Calculated results with some random noise added

Compound, Space group, System, Method, Remark, Result
Si-I, -, first-neighbour pair formed by the In_Si substitutional defect and one Al atom in place of a host Si atom, approximate HSE06, -, transition level above valence band (-1/-2) 1.48 eV
bixbyite In2O3, Ia-3, extra H atom between lattice sites paired with N at a site normally held by O at nearest-neighbour distance, approximate HSE06, N_O–H_i(+4) may not be converged, location of ε(+4/+3) above the valence band edge 0.7 eV
rutile SnO2, P42/mnm, complex of a Ta atom occupying a Sn site and an O vacancy, approximate HSE06, -, transition level above valence band (+3/+1) 2.02 eV
wurtzite GaN, -, cadmium substituting for gallium next to a missing gallium atom, approximate HSE06, Cd_Ga–v_Ga(+1) can rearrange into a lower defect; the host may rearrange around Cd_Ga–v_Ga(+1); Cd_Ga–v_Ga(0) can rearrange into a lower defect; the host may rearrange around Cd_Ga–v_Ga(0); Cd_Ga–v_Ga can rearrange into a lower defect, thermodynamic charge transition level (+1/0) from the valence band 1.31 eV
cubic Y2O3, -, Al substituting for Y paired with substitutional Al on the Y sublattice, approximate HSE06, -, ε(+1/0) − E_V 1.49 eV
α-quartz SiO2, -, Sn substituting for Si as a nearest neighbour of interstitial Cu, approximate HSE06, -, ε(+2/+1) referenced to the valence band edge 1.38 eV
monoclinic HfO2, -, nearest-neighbor pair of a Li interstitial and S in place of one O atom, approximate HSE06, some electrons of S_O–Li_i(0) may be the host's own; a level of S_O–Li_i may be missing, ε(+1/0) referenced to the valence band edge 4.85 eV
HfZrO4, Pc, "nearest-neighbour configuration of substitutional Al on the Hf site and the N_O substitutional defect, an ordered alloy", approximate HSE06, -, thermodynamic charge transition level (+1/-2) from the valence band 2.15 eV
4H-SiC, P63mc, "Si on C's site next to vanadium (V, which isn't a vacancy) on Si's site", approximate HSE06 hybrid DFT, -, transition level above valence band (+1/0) 0.98 eV
diamond-cubic Ge, -, S_Ge-Sb_Ge pair, approximate HSE06, at or just beyond a band edge in HSE06, transition level above valence band (+1/-1) 0.38 eV
wurtzite ZnO, -, Na on the Zn site beside a N_O substitution, approximate HSE06, -, E(+2/-1) − E_VBM 0.79 eV
beta-Ga2O3, C2/m, S_O substitution beside Fe replacing a Ga atom, approximate HSE06, -, +2/0 level relative to the VBM 1.17 eV
α-Al2O3, R-3c, Y on Al's site next to a vacancy of Al, approximate HSE06, Y_Al–v_Al can rearrange into a lower defect, E(-1/-3) − E_VBM 2.32 eV
wurtzite AlN, P63mc, Mg on the Al site beside a Hf atom occupying an Al site, approximate HSE06, -, ε(+1/0) referenced to the valence band edge 0.79 eV
2H-MoS2, P63/mmc, substitutional N on the S site as a nearest neighbour of Ta at a site normally held by Mo, approximate HSE06, -, 0/-1 ionization level above the VBM 0.17 eV
cubic Sc2O3, -, vacancy left by a missing O atom and the Zr-on-Sc substitution side by side, approximate HSE06, -, ε(-1/-2) referenced to the valence band edge 5.47 eV
h-BN, -, one Si atom in place of a host B atom as a nearest neighbour of a single N vacancy, approximate HSE06, Si_B–v_N(0) has rearranged away from the named sites, transition level for 0/-1 relative to the VBM 4.09 eV
diamond, -, S at a site normally held by C with N on the C sublattice as its nearest neighbour, approximate HSE06, N_C–S_C(-1) has rearranged away from the named sites; N_C–S_C(-2) has rearranged away from the named sites; at or just beyond a band edge in HSE06, energy of the -1/-2 transition above the valence band top 4.81 eV
HfSiO4, I41/amd, F_O-Si_Hf pair, approximate HSE06, -, position of the +2/+1 level above the VBM 0.19 eV
monoclinic ZrO2, -, niobium on the zirconium site next to substitutional scandium on the zirconium sublattice, approximate HSE06, -, ε(+1/0) referenced to the valence band edge 0.81 eV
rhombohedral LaAlO3, -, nearest-neighbor pair of a vacant O site and F at an O site, approximate HSE06, -, transition level above valence band (+2/+1) 3.67 eV
beta-Si3N4, P63/m, interstitial O atom adjacent to a vacancy left by a missing Si atom, approximate HSE06, v_Si–O_i(-4) may not be converged; the host may rearrange around v_Si–O_i(-5); v_Si–O_i(-5) may not be converged; v_Si–O_i can rearrange into a lower defect, ε(-4/-5) − E_V 4.33 eV
zinc-blende GaAs, -, As on Ga's site next to Zn on Ga's site, approximate HSE06, -, "0/-1 level, VBM-referenced 1.6 eV"
zircon-type ZrSiO4, -, Al_Si substitution, approximate HSE06, -, +1/0 level relative to the VBM 0.18 eV
zinc-blende CdTe, F-43m, substitutional Na on the Cd site directly beside one P atom in place of a host Te atom, approximate HSE06, the host may rearrange around Na_Cd–P_Te(0); a lower state of Na_Cd–P_Te(0) may be missing, 0/-1 thermodynamic level (from VBM) 0.81 eV
CaF2, Fm-3m, F_i defect and O occupying one F site on neighbouring sites, approximate HSE06, O_F–F_i(+1) has rearranged away from the named sites, (+1/0) level measured from the valence band maximum 1.84 eV
rock-salt MgO, -, B on Mg's site, approximate HSE06, some electrons of B_Mg(-2) may be the host's own, thermodynamic -1/-2 level above the valence band 6.41 eV